Surrogate-model predictions

Task: estimate the surrogate HSE06 result for Fe on the Si sublattice immediately neighbouring the C-on-N substitution in beta-Si3N4.
Answer: binding energy at E_F = the conduction band's bottom -1.62 eV

Q: What does surrogate HSE06 give for the nearest-neighbour pair of the Pd-on-Si substitution and the Al_Si substitutional defect in silicon?
A: The binding energy (positive if they attract) (Al_Si(-1) + Pd_Si(+2) → Al_Si–Pd_Si(+1)) is 1.25 eV.

Q: What does estimated HSE06 give for a nearest-neighbor pair of W at a Sn site and a F atom occupying an O site in rutile SnO2 [P42/mnm]?
A: The binding energy at E_F = the conduction band's bottom is 0.16 eV.

Q: What does ML-predicted HSE06 give for Sn substituting for Hf adjacent to an interstitial Fe atom in monoclinic HfO2?
A: The complex binding energy, Sn_Hf(0) + Fe_i(+2) → Sn_Hf–Fe_i(+2) is 0.23 eV.

Q: What does surrogate HSE06 give for the S-on-O substitution and Si substituting for O side by side in β-Ga2O3?
A: The binding energy (positive if they attract) (Fermi level at the host's own trapped hole's level) is -3.3 eV.

Q: What does surrogate HSE06 give for In replacing an Al atom next to Ti in place of one Al atom in wurtzite AlN?
A: The reaction energy gain for In_Al(0) + Ti_Al(0) → In_Al–Ti_Al(0) is 0.03 eV.

Task: estimate the ML-HSE06 result for substitutional S on the N sublattice paired with substitutional Ti on the Ga sublattice in wurtzite GaN [P63mc].
Answer: binding energy (positive if they attract) (S_N(+1) + Ti_Ga(+1) → S_N–Ti_Ga(+2)) -0.55 eV

Task: estimate the ML-estimated HSE06 result for Si on Al's site next to interstitial Fe in α-Al2O3.
Answer: binding energy evaluated at mid-gap -0.29 eV

Task: estimate the ML-HSE06 result for the Ga_O-S_O pair in monoclinic ZrO2.
Answer: energy released by the reaction Ga_O(+5) + S_O(0) → Ga_O–S_O(+5) 1.16 eV

Q: What does estimated HSE06 give for substitutional Ta on the In sublattice beside Ta at an In site in cubic In2O3?
A: The binding energy (attraction positive) for Ta_In(+2) + Ta_In(+2) → Ta_In–Ta_In(+4) is -1.13 eV.

Q: What does surrogate HSE06 give for substitutional F on the C sublattice next to an extra, interstitial Cu atom in 4H-SiC?
A: The neutral complex dissociation energy is 2.46 eV.

Task: estimate the surrogate HSE06 result for one K atom in an interstitial position paired with a single C atom replacing B at nearest-neighbour distance in BN [F-43m].
Answer: binding energy with the Fermi level at the valence band's top -0.8 eV